Estimated by a model fitted to DFT

When K on Al's site next to a vacancy of Al in wurtzite AlN (space group P63mc) is calculated with ML-estimated HSE06 hybrid DFT (remark: shallow levels aren't counted), the E(2-/3-) - E_VBM is 3.21 eV.

We ran ML-HSE06 hybrid DFT on a vacancy of Ge next to interstitial Ni in zinc-blende SiGe (space group F-43m) (an ordered alloy) (remark: shallow levels aren't counted) and found that its E(1-/2-) - E_VBM is 0.68 eV.

When substitutional tungsten on the zirconium site next to substitutional tellurium on the oxygen site in monoclinic zirconium dioxide (space group P2_1/c) is calculated with ML-estimated HSE06 hybrid DFT (remark: shallow levels aren't counted), the E(6+/4+) - E_VBM is 0.79 eV.

We ran ML-estimated HSE06 hybrid DFT on a lithium interstitial defect next to a carbon interstitial defect in β-silicon nitride (remark: shallow levels aren't counted) and found that its E(0/1-) - E_VBM is 2.92 eV.

We ran ML-estimated HSE06 hybrid DFT on substitutional phosphorus on the gallium site next to substitutional chlorine on the nitrogen site in GaN (gallium nitride) (remark: shallow levels aren't counted) and found that its E(2+/0) - E_VBM is 3.02 eV.

When Cl on N's site next to Si on B's site in h-BN (space group P63/mmc) is calculated with ML-estimated HSE06 hybrid DFT (remark: shallow levels aren't counted), the E(1+/1-) - E_VBM is 4.79 eV.

We ran ML-predicted HSE06 hybrid DFT on In on Al's site next to Mg on Al's site in alpha-Al2O3 (space group R-3c) (remark: shallow levels aren't counted) and found that its E(1-/3-) - E_VBM is 8.1 eV.

When a missing oxygen atom next to substitutional silicon on the oxygen site in monoclinic hafnia (space group P2_1/c) is calculated with ML-HSE06 hybrid DFT (remark: shallow levels aren't counted), the E(2+/0) - E_VBM is 2.83 eV.